Estimates for ideal, clean interfaces

Im-3m Nb(100) on P6/mmm YB2(10-11)
functional: ML-predicted r2SCAN+rVV10
work of separation: 3.48 J m⁻²

Ba(110)/TaN(001) (rock salt type)
functional: ML-predicted r2SCAN+rVV10
remark: this method has passed no lab check, and failed one on pairs that react
work of separation: 1.18 J m⁻²

SrSe(100) covered by YGe₃(010)
functional: ML-predicted r2SCAN+rVV10
remark: this method failed a lab check: work of separation
work of separation: 0.68 J m⁻²

YOF(011̄2) covered by Au(111)
functional: ML-predicted r2SCAN+rVV10
remark: this method failed a lab check: work of separation
work of separation: 0.61 J m⁻²